Within ML-r2SCAN+rVV10, a Fe₄N(110) (Pm3̄m)/Cr₂O₃(0001) (R3̄c) stack (remark: this method failed a lab check) is found to have a work of separation of 2.79 J/m².
rhombohedral NH₄(HF)₃F (space group R3c, no. 161) was studied in ML-r2SCAN+rVV10, where its mean electron mass equals 0.62 electron masses.
Within ML-r2SCAN+rVV10, AgS2Se (space group I4mm) is found to have a plasma frequency of 3.85 eV.
Within ML-r2SCAN meta-GGA, Va_Nb⁰ in monoclinic HfNb₅C₆ (space group C2/m, no. 12) (Nb-rich) is found to have a defect formation energy of 4.54 eV.
monoclinic Y₄ZrN₅(1 0 0) surface (space group C2/m, no. 12) was studied in ML-r2SCAN meta-GGA, where its surface energy equals 1.20 J/m².
Within ML-r2SCAN+rVV10, the (001) surface of Zr8C3N4 (space group I4/mmm) is found to have a surface energy of 1.83 J/m².
Within ML-r2SCAN+rVV10, amorphous Ge20Sn10Se64S6 (remark: a learned potential made the glass) is found to have a formation energy of -0.20 eV/atom.
Y6BN2S2 (space group C2/m) was studied in ML-r2SCAN meta-GGA, where its plasma frequency equals 2.56 eV.
a LaNi₂(110) (Fd3̄m) contact to TlF(100) (Pbcm) was studied in ML-r2SCAN+rVV10 with HSE06 band edges (remark: this method failed a lab check), where its electron barrier equals 0.35 eV.
monoclinic Au₂HfTe₃ (space group C2/m, no. 12) was studied in ML-HSE06 hybrid DFT, where its predicted band gap equals 0.69 eV.
hexagonal Ba₂ThGeO₆(101̄7) surface (space group P6₃/mmc, no. 194) was studied in ML-r2SCAN meta-GGA, where its surface energy equals 0.96 J/m².
The (112) surface of Ba2Ca8Mg (space group P4/mmm) was studied in ML-r2SCAN meta-GGA, where its adsorption energy of N by r2SCAN equals -2.04 eV.
Within ML-r2SCAN meta-GGA, monoclinic TlHSO₄ (space group P2₁/m, no. 11) is found to have a hole mass of 2.52 m_e.
Within ML-r2SCAN meta-GGA, tetragonal SrCu₂CS₄ (space group P4mm, no. 99) is found to have an energy of formation of -0.62 eV per atom.
Within ML-r2SCAN meta-GGA, oxygen dissolved at low concentration in cubic elemental boron (space group Im3̄m, no. 229) is found to have a heat of solution from its element of -1.19 eV.
Within ML-r2SCAN, quasi-harmonic to first order, Li2BeC6H3 (space group P-3c1) is found to have a mean linear thermal expansion at 300 K by r2SCAN of 16.3 10⁻⁶/K.
Within ML-r2SCAN+rVV10 with HSE06 band edges, interstitial Bi in Sm3As3Bi4 (space group I-43d) (remark: further charges may be stable; 4f levels left out) is found to have a transition level above valence band (+1/0) of 0.66 eV.
Within ML-r2SCAN+rVV10 with HSE06 band edges, a ZrIr₃(110) (Pm3̄m) contact to SrZnF₄(001) (I4₁/a) (remark: this method failed a lab check) is found to have an electron barrier of 1.80 eV.
AgCuCdSiS4 (space group I-4) was studied in ML-r2SCAN meta-GGA, where its mean lattice thermal conductivity with one isotope of each element at 300 K by the Boltzmann equation in r2SCAN equals 1.61 W/(m K).
Within ML-r2SCAN+rVV10, Fm-3m LaS(100) on I-42m Cu2CdGeTe4(001) (remark: this method failed a lab check) is found to have a work of separation of 1.28 J/m².
the AuCoTe₂ homobilayer was studied in ML-r2SCAN+rVV10 (remark: this method failed a lab check), where its work of separation equals 0.513 J/m².
hexagonal HfZrBiAs(0001) surface (space group P6̄m2, no. 187) was studied in ML-r2SCAN meta-GGA, where its surface energy equals 1.40 J/m².
trigonal SrGd₆O₄(AsO₄)₄(112̄0) surface (space group P3m1, no. 156) (from the bulk band edges) was studied in ML-r2SCAN meta-GGA, where its ionization potential equals 5.26 eV.
Te vacancy in CuNiSbTe3 (space group P212121) was studied in ML-r2SCAN with HSE06 band edges (remark: further charges may be stable), where its transition level above valence band (+1/0) equals 0.31 eV.